Note: every value here is a machine-learned estimate of the named method's result; none was calculated or measured. Some random noise has been added.

Turning to the interface between Ni(111) and RuO$_{2}$(100) containing O at 1/3 monolayer coverage (remark: not checked against measurements), the ML-estimated DFT-r2SCAN relaxed work of adhesion amounts to 1.49 J/m2.
With exchange and correlation described by ML-estimated r²SCAN+rVV10, the relaxed work of separation (impurity left on the energetically preferred surface) for a film of Al$_{3}$Sc(111) on CaF$_{2}$(111) with B at 9.0 atoms per nm² at the interface (remark: this method failed a lab check: a work of adhesion's change between two substrates) is 0.7 J/m2.
For reference, the ML-estimated DFT-r2SCAN impurity-modified work of separation for the Mo(110)/Mo$_{2}$C(101) boundary decorated with 9.4 atoms of N per square nanometre (remark: not checked against measurements) is 3.1 J/m2.
The value we adopt for the ML-estimated DFT-r2SCAN work of separation (relaxed, with the impurity staying on whichever surface gives the lower energy) of baddeleyite-structured HfO$_{2}$($\bar{1}$11) coated with Ru(0001), with 6.9 atoms of B per square nanometre at the boundary (remark: not checked against measurements) is 1.5 J/m2.
We consider the Cu$_{3}$Au(111)-on-rutile-structured TiO$_{2}$(110) interface carrying 2.1 Cl atoms per square nanometre (remark: this method failed a lab check: a work of adhesion's change between two substrates), for which the ML-estimated r²SCAN+rVV10 relaxed interfacial work of separation is 0.8 J/m2.
With the ML-estimated DFT-r2SCAN functional, the relaxed work of separation (impurity left on the energetically preferred surface) for Sn(100)/ZrSiO$_{4}$(100) with H at an areal density of 7.6 nm^-2 between film and substrate (remark: not checked against measurements) works out to about 0.1 J/m2.
Entry for RuAl(110)/MgAl$_{2}$O$_{4}$(001) with S at 8.4 atoms per nm² between film and substrate (remark: this method failed a lab check: a work of adhesion's change between two substrates): ML-estimated r²SCAN+rVV10 interfacial work of separation (both surfaces relaxed, impurity retained by the one that binds it more strongly) = 0.3 J/m2.
ML-estimated DFT-r2SCAN puts the work of separation (relaxed, with the impurity staying on whichever surface gives the lower energy) for Pt-terminated PtCoO$_{2}$(0001) covered first with 6.3 atoms/nm² of H and then with Ir(111) (remark: not checked against measurements) at about 3.24 J/m2.
When NiAl(110)/WB(112) with C at a dose of 3.5e14 cm^-2 between film and substrate (remark: not checked against measurements) is treated with ML-estimated DFT-r2SCAN, the relaxed work of separation (impurity left on the energetically preferred surface) is 2.7 J/m2.
ML-estimated DFT-r2SCAN | the RuAl(110)/Hf-terminated SrHfO$_{3}$(101) interface after the addition of Cl impurities at 6.8e14 cm⁻² (remark: not checked against measurements) | relaxed separation work (lower of the values for leaving the impurity on the film or on the substrate) | 0.15 J/m2
Property: relaxed work of separation (cost per unit area of detaching the film, with the impurity on the more favourable face); system: Ta(110) in contact with Ti-terminated Ti$_{2}$AlN(0001) across an interface containing 5.2 atoms/nm² of O (remark: not checked against measurements); ML-estimated DFT-r2SCAN value: about 3.62 J/m2.
The table lists the ML-estimated r²SCAN+rVV10 relaxed film-substrate work of separation for an interface holding an amount of H equivalent to 0.85 ML between Ag(111) and TiN(110) (remark: this method has passed no lab check, and failed one on pairs that react) as about 1.3 J/m2.
When Au(111) on NbC(110) with Mg at 0.92 monolayer coverage trapped beneath the film (remark: not checked against measurements) is treated with ML-estimated DFT-r2SCAN, the work of separation (relaxed, with the impurity staying on whichever surface gives the lower energy) is 2.9 J/m2.
The predicted separation energy per unit area (after relaxation, impurity kept on the side that minimizes the energy) for Co(0001) on Ti-terminated PbTiO$_{3}$(100) with 4.6 atoms/nm² of Zr where the two meet (remark: not checked against measurements), using ML-estimated DFT-r2SCAN, is about 2.91 J/m2.
For reference, the ML-estimated r²SCAN+rVV10 relaxed interfacial work of separation for Ag(111)/Ti-terminated Ti$_{2}$SC(0001) with C at an areal density of 3.2 nm^-2 between film and substrate (remark: this method has passed no lab check, and failed one on pairs that react) is 2.4 J/m2.
For Sn(100) on Nb-terminated Nb$_{2}$AlC(0001) with 6.0e14 S atoms per square centimetre trapped beneath the film (remark: this method has passed no lab check, and failed one on pairs that react), ML-estimated r²SCAN+rVV10 gives the interfacial work of separation (both surfaces relaxed, impurity retained by the one that binds it more strongly) as about 0.7 J/m2.
Based on ML-estimated r²SCAN+rVV10, the relaxed separation energy per unit area for NbC(001) covered first with a sheet density of 1.1e15 F atoms per cm² and then with Mo(110) (remark: this method has passed no lab check, and failed one on pairs that react) is estimated at about 1.1 J/m2.
Based on ML-estimated r²SCAN+rVV10, the work of separation (relaxed, with the impurity staying on whichever surface gives the lower energy) for an overlayer of Pt(111) on RuO$_{2}$(110) with O at a dose of 5.1e14 cm^-2 at the buried interface (remark: this method has passed no lab check, and failed one on pairs that react) is estimated at about 1.5 J/m2.
